compound	space group	functional	result
lithium ruthenate	R-3c, rhombohedral	ML-HSE06 hybrid DFT	high-frequency dielectric constant 6.8
platinum(II) sulfate	Ibam, orthorhombic	ML-r2SCAN meta-GGA	r2SCAN high-frequency relative permittivity 3.8
Cu₂NiCs₂S₅	P1, triclinic	ML-r2SCAN meta-GGA	high-frequency dielectric constant 6.9
Zn2InPN4	I-4	ML-HSE06 hybrid DFT	high-frequency dielectric constant 5.2
NaCaGa₃P₄	P222₁, orthorhombic	ML-r2SCAN meta-GGA	r2SCAN high-frequency relative permittivity 9
Sr₃SbBO₃	P6₃/mmc, hexagonal	ML-r2SCAN meta-GGA	r2SCAN high-frequency relative permittivity 4.7
IrAsSb	R-3, rhombohedral	ML-HSE06 hybrid DFT	high-frequency dielectric constant 18
Te6Se18S4Br9Cl3	I4mm	ML-r2SCAN and r2SCAN+rVV10	high-frequency dielectric constant 7.1
B₆H₁₂MnN₈O₄	P-1, triclinic	ML-HSE06 hybrid DFT	high-frequency dielectric constant 2.6
CaMg₄O₅	I4/m, tetragonal	ML-r2SCAN meta-GGA	high-frequency dielectric constant 3.2
SrSi₆N₈	Imm2, orthorhombic	ML-HSE06 hybrid DFT	high-frequency dielectric constant 4.2
Ag₂SnTiSe₄	I-4, tetragonal	ML-r2SCAN and r2SCAN+rVV10	high-frequency dielectric constant 10